{"formula": "Mg0.375Cd0.0625Zn0.5625O/Al0.9375Ga0.0625N interface, pseudomorphic on ZnO(10−10)", "xc": "ML-HSE06 with spin–orbit coupling", "remark": "this method failed a lab check", "valence band offset (Mg0.375Cd0.0625Zn0.5625O relative to Al0.9375Ga0.0625N) [eV]": 0.19}
{"formula": "Zn0.25Mg0.75S/In0.0625Al0.875Ga0.0625P interface, pseudomorphic on GaAs(110)", "xc": "ML-HSE06 with spin–orbit coupling", "remark": "this method failed a lab check", "valence band offset (Zn0.25Mg0.75S relative to In0.0625Al0.875Ga0.0625P) [eV]": -1.63}
{"formula": "Zn0.75Mg0.25Se/Si0.34375Ge0.625Sn0.03125 interface, pseudomorphic on Si(001)", "xc": "ML-HSE06 with spin–orbit coupling", "remark": "this method failed a lab check", "valence band offset (Zn0.75Mg0.25Se relative to Si0.34375Ge0.625Sn0.03125) [eV]": -1.47}
{"formula": "CdTe/Zn0.125Cd0.875Se0.25Te0.75 on CdTe(001)", "xc": "ML-HSE06 with spin–orbit coupling", "remark": "this method failed a lab check", "valence band offset (CdTe relative to Zn0.125Cd0.875Se0.25Te0.75) [eV]": 0.02}
{"formula": "MgS0.8125Se0.1875/Zn0.5625Cd0.4375Se0.75Te0.25 on Hg0.5625Mg0.4375S(001)", "xc": "ML-HSE06 with spin–orbit coupling", "remark": "this method failed a lab check", "valence band offset (MgS0.8125Se0.1875 relative to Zn0.5625Cd0.4375Se0.75Te0.25) [eV]": -1.68}
{"formula": "CdS/AlSb interface, pseudomorphic on InAs(001)", "xc": "ML-HSE06 with spin–orbit coupling", "remark": "this method failed a lab check", "valence band offset (CdS relative to AlSb) [eV]": -1.56}
{"formula": "In0.25Ga0.75Sb/GaAs0.1875Sb0.8125 interface, pseudomorphic on InAs(001)", "xc": "ML-HSE06 with spin–orbit coupling", "remark": "this method failed a lab check", "valence band offset (In0.25Ga0.75Sb relative to GaAs0.1875Sb0.8125) [eV]": 0.15}
{"formula": "Si0.03125Ge0.96875/In0.3125Ga0.6875P interface, pseudomorphic on GaAs(001)", "xc": "ML-HSE06 with spin–orbit coupling", "remark": "this method failed a lab check", "valence band offset (Si0.03125Ge0.96875 relative to In0.3125Ga0.6875P) [eV]": 0.93}
{"formula": "GaSb/In0.1875Al0.5Ga0.3125P0.1875Sb0.8125 interface, pseudomorphic on GaSb(001)", "xc": "ML-HSE06 with spin–orbit coupling", "remark": "this method failed a lab check", "valence band offset (GaSb relative to In0.1875Al0.5Ga0.3125P0.1875Sb0.8125) [eV]": 0.32}
{"formula": "GaSb/Hg0.0625Mg0.9375Se interface, pseudomorphic on GaSb(001)", "xc": "ML-HSE06 with spin–orbit coupling", "remark": "this method failed a lab check", "valence band offset (GaSb relative to Hg0.0625Mg0.9375Se) [eV]": 2.10}
{"formula": "AlAs0.6875P0.3125/In0.5625Al0.4375As interface, pseudomorphic on AlAs0.3125P0.6875(110)", "xc": "ML-HSE06 with spin–orbit coupling", "remark": "this method failed a lab check", "valence band offset (AlAs0.6875P0.3125 relative to In0.5625Al0.4375As) [eV]": -0.77}
{"formula": "Zn0.4375Cd0.5625Se/In0.375Al0.5Ga0.125As interface, pseudomorphic on InP(001)", "xc": "ML-HSE06 with spin–orbit coupling", "remark": "this method failed a lab check", "valence band offset (Zn0.4375Cd0.5625Se relative to In0.375Al0.5Ga0.125As) [eV]": -0.63}
{"formula": "Al0.4375Ga0.5625Sb/InP interface, pseudomorphic on InP0.75Sb0.25(001)", "xc": "ML-HSE06 with spin–orbit coupling", "remark": "this method failed a lab check", "valence band offset (Al0.4375Ga0.5625Sb relative to InP) [eV]": 0.79}
{"formula": "In0.625Ga0.375As0.875P0.125/AlP on InP(001)", "xc": "ML-HSE06 with spin–orbit coupling", "remark": "this method failed a lab check", "valence band offset (In0.625Ga0.375As0.875P0.125 relative to AlP) [eV]": 0.59}
{"formula": "In0.8125Ga0.1875As0.8125Sb0.1875/In0.125Al0.875Sb on InAs(001)", "xc": "ML-HSE06 with spin–orbit coupling", "remark": "this method failed a lab check", "valence band offset (In0.8125Ga0.1875As0.8125Sb0.1875 relative to In0.125Al0.875Sb) [eV]": -0.14}
{"formula": "In0.375Ga0.625As/AlAs0.75Sb0.25 on InP(001)", "xc": "ML-HSE06 with spin–orbit coupling", "remark": "this method failed a lab check", "valence band offset (In0.375Ga0.625As relative to AlAs0.75Sb0.25) [eV]": 0.22}
{"formula": "GaSb/GaAs0.0625Sb0.9375 interface, pseudomorphic on InP(001)", "xc": "ML-HSE06 with spin–orbit coupling", "remark": "this method failed a lab check", "valence band offset (GaSb relative to GaAs0.0625Sb0.9375) [eV]": 0.05}
{"formula": "GaAs0.25Sb0.75/In0.125Al0.5625Ga0.3125As0.4375Sb0.5625 interface, pseudomorphic on GaSb(001)", "xc": "ML-HSE06 with spin–orbit coupling", "remark": "this method failed a lab check", "valence band offset (GaAs0.25Sb0.75 relative to In0.125Al0.5625Ga0.3125As0.4375Sb0.5625) [eV]": 0.35}
{"formula": "In0.25Al0.125Ga0.625As/Al0.0625Ga0.9375As interface, pseudomorphic on In0.9375Ga0.0625P(001)", "xc": "ML-HSE06 with spin–orbit coupling", "remark": "this method failed a lab check", "valence band offset (In0.25Al0.125Ga0.625As relative to Al0.0625Ga0.9375As) [eV]": -0.12}
{"formula": "Si0.65625Ge0.34375/Si0.125Ge0.875 on Ge(001)", "xc": "ML-HSE06 with spin–orbit coupling", "remark": "this method failed a lab check", "valence band offset (Si0.65625Ge0.34375 relative to Si0.125Ge0.875) [eV]": -0.28}
{"formula": "Al0.8125Ga0.1875Sb/GaP0.1875Sb0.8125 interface, pseudomorphic on ZnTe(001)", "xc": "ML-HSE06 with spin–orbit coupling", "remark": "this method failed a lab check", "valence band offset (Al0.8125Ga0.1875Sb relative to GaP0.1875Sb0.8125) [eV]": -0.25}
{"formula": "Si0.59375Ge0.40625/Si0.53125Ge0.46875 interface, pseudomorphic on Si(001)", "xc": "ML-HSE06 with spin–orbit coupling", "remark": "this method failed a lab check", "valence band offset (Si0.59375Ge0.40625 relative to Si0.53125Ge0.46875) [eV]": -0.06}
{"formula": "In0.1875Ga0.8125P/Al0.25Ga0.75As0.5625Sb0.4375 interface, pseudomorphic on GaAs0.75P0.25(001)", "xc": "ML-HSE06 with spin–orbit coupling", "remark": "this method failed a lab check", "valence band offset (In0.1875Ga0.8125P relative to Al0.25Ga0.75As0.5625Sb0.4375) [eV]": -0.97}
{"formula": "GaAs0.125Sb0.875/InAs0.75P0.25 interface, pseudomorphic on InP(001)", "xc": "ML-HSE06 with spin–orbit coupling", "remark": "this method failed a lab check", "valence band offset (GaAs0.125Sb0.875 relative to InAs0.75P0.25) [eV]": 0.72}